Output of a DFT surrogate for real and hypothetical materials (not first-principles results).

orthorhombic Zn₂NF in Pna2₁ / ML-hybrid DFT (HSE06) / electronic permittivity: 3.37
rhombohedral SrB₂TeO₆ in R3̄ / ML-hybrid DFT (HSE06) / electronic permittivity: 3.54